## film of cubic PtAl(110) on tetragonal MgSb2O6(101)
ML-r2SCAN+rVV10 results
remark: this method failed a lab check
work of separation W_sep: 2.56 J/m^2

## CaNb2In2GeO8 [Cc]
ML-DFT-HSE06 results
static relative permittivity: 30.1

## In2RuO6 [P321], neutral oxygen monovacancy, oxygen-rich environment
ML-DFT-r2SCAN results
ΔEf: 1.48 eV

## Nb4MnSi(210) slab [P4/mcc]
ML-DFT-r2SCAN results
electron work function: 4.09 eV

## amorphous Cr52Nb32B16 oxide
ML-r2SCAN with HSE06's shift results
remark: a learned potential made the glass; this method failed a lab check
estimated optical band gap Eg from the Tauc plot: 3.83 eV

## NiTc2O8 [P-3m1]
ML-r2SCAN+U results
electron effective mass m*: 5.2 m0

## LiCoSn2Au2 [P41]
ML-DFT-r2SCAN results
bulk modulus K: 86 GPa

## MgSiN2 [P2221]
ML-DFT-r2SCAN results
bulk modulus K: 183 GPa

## non-crystalline Si0.56Ca0.24Al0.2O1.66
ML-r2SCAN with HSE06's shift results
remark: a learned potential made the glass; this method failed a lab check
estimated optical band gap Eg from the Tauc plot: 6.62 eV

## non-crystalline Se0.56Sn0.26As0.18
ML-r2SCAN+rVV10 results
remark: a learned potential made the glass
ΔE_form: -0.19 eV/atom

## HgGa2Se2(01-15) slab [R-3m]
ML-r2SCAN+rVV10 results
ionization energy: 5.59 eV

## TlFeTe2(110) slab [I4/mcm], from the bulk band edges
ML-r2SCAN+rVV10 results
ionization energy: 4.29 eV

## amorphous B47Si42Ga6Ca5 oxide
ML-r2SCAN+rVV10 results
remark: a learned potential made the glass
ΔE_form: -2.73 eV/atom

## Cs6CuPtSe6S [P1], platinum-on-copper antisite defect
ML-DFT-HSE06 results
remark: further charges may be stable
charge-state transition level (0/−1) referenced to the VBM: 1.13 eV

## BiOBr monolayer in contact with Ru(11-20)
ML-r2SCAN+rVV10 with HSE06 band edges results
remark: this method failed a lab check
Schottky barrier to the conduction band: -0.52 eV

## Y2Rh2Ga [Immm]
ML-DFT-r2SCAN results
modulus of rigidity (G): 33.9 GPa

## Mo4Se3S3O2 [C2/c]
ML-GW (G0W0@HSE06) results
estimated band-gap energy: 1.27 eV

## ordered Mg0.5Zn0.5Ga2GeN4 [P1]
ML-r2SCANh results
static relative permittivity: 9.3

## Th4Ge3C2 [C2/m]
ML-r2SCAN+rVV10 results
bulk modulus K: 95 GPa

## PbI2 monolayer in contact with Nb(100)
ML-r2SCAN+rVV10 results
unrelaxed interfacial cleavage energy: 2.57 J/m^2

## crystalline Pt–a-SiO2 interface
ML-DFT-r2SCAN results
remark: a learned potential made the glass; this method failed a lab check
effective workfunction Φ_eff: 5.38 eV

## Ta3Mn2Os [P4/mmm]
ML-DFT-r2SCAN results
plasma energy ħω_p: 4.05 eV

## non-crystalline hafnium zirconium oxide (Zr/(Hf+Zr) = 0.2)
ML-r2SCAN+rVV10 results
remark: a learned potential made the glass
mass density ρm: 8.72 g/cm^3

## ScTi3N4 [R-3m]
ML-DFT-r2SCAN results
modulus of rigidity (G): 196 GPa

## Tl2RuBr6 [P-31m]
ML-r2SCAN+rVV10 results
E_form: -0.60 eV/atom

## rhombohedral Al2O3(0001) with a cubic Rb2TeCl6(110) overlayer
ML-r2SCAN+rVV10 with HSE06 band edges results
Ev(Rb2TeCl6) - Ev(Al2O3): 0.32 eV

## LiSc2Cu2NiGe6 [Fmmm]
ML-DFT-r2SCAN results
modulus of rigidity (G): 53 GPa

## CdTe(001) with an Y3Ge5 overlayer
ML-r2SCAN with HSE06 band edges results
remark: this method failed a lab check
Schottky barrier to the conduction band: 0.13 eV

## ScNb2Te9P3S6(001) slab [P21/m], from the bulk band edges
ML-DFT-HSE06 results
ionization energy: 5.38 eV

## ordered Mg0.5Zn0.5Te0.125S0.875 [P-4m2], platinum on the magnesium site
an ML model of the study of a defect (r2SCAN, against HSE06's band edges) results
remark: further charges may be stable
formation energy of the defect with the Fermi level at mid-gap, under growth conditions that favour it: 2.01 eV

## Ba9Ag2Ir2O16 [P-6m2]
ML-DFT-r2SCAN results
estimated band-gap energy: 0.74 eV

## MoS2 monolayer in contact with Mg(10-10)
ML-r2SCAN+rVV10 with HSE06 band edges results
remark: this method failed a lab check
Schottky barrier to the conduction band: 0.35 eV